Neural-network predictions for known or invented materials (not calculations)

We ran ML-r2SCAN meta-GGA on Na$_{2}$Rh$_{2}$NpS$_{6}$ [C2/m] and found that its hole effective mass m$_{p}$* is 7.7 m0.

When La$_{4}$In$_{3}$I$_{6}$Br$_{6}$F$_{3}$ [Pc] is calculated with ML-r²SCAN+rVV10, the hole effective mass m$_{p}$* is 2.43 m0.

When Fe$_{2}$InGeO$_{6}$ [P1] is calculated with ML-r²SCAN+U, the hole effective mass m$_{p}$* is 15.1 m0.

When CsSrAu$_{2}$Br$_{11}$ [P-1] is calculated with ML-r²SCAN+rVV10, the hole effective mass m$_{p}$* is 3.9 m0.

When Ca$_{3}$Fe$_{2}$TeO$_{9}$ [C2/m] is calculated with ML-r²SCAN+U, the hole effective mass m$_{p}$* is 1.76 m0.

When CuFe2NH2I [P-1] is calculated with ML-r²SCAN+rVV10, the hole effective mass m$_{p}$* is 4.9 m0.

We ran ML-r2SCAN meta-GGA on Fr$_{2}$Cs$_{2}$ZrO$_{5}$ [C2/c] and found that its hole effective mass m$_{p}$* is 7.1 m0.

When Be$_{4}$Al$_{3}$Ir$_{3}$Br$_{24}$Cl$_{2}$ [C2] is calculated with ML-r²SCAN+rVV10, the hole effective mass m$_{p}$* is 7.8 m0.